These calculated values have been blurred a little, so none is exact

approximate r2SCAN run on SiC [F-43m], 0 state of P_Si + V_Si complex, 3C, unpaired electrons: 1 finished: energy barrier for diffusion (excluding formation) (in all three dimensions) = 4.59 eV
approximate r2SCAN run on AlAs [F-43m], interstitially diffusing C carrying total charge 0, zinc-blende, unpaired electrons: 2 (remark: The search reached its limit of time before it had tried every likely hop, so a lower path is likelier than usual; If the spin changes on the way, to 0 unpaired electrons, the barrier in r2SCAN could be as low as 0.93 eV; If the spin changes on the way, to 0 unpaired electrons, the barrier in HSE06 could be as low as 0.80 eV) finished: migration enthalpy (in all three dimensions) = 1.38 eV
approximate r2SCAN run on LaAlO3, +2 state of mobile interstitial Cr, rhombohedral, unpaired electrons: 4 finished: rate-limiting migration barrier (in all three dimensions) = 2.49 eV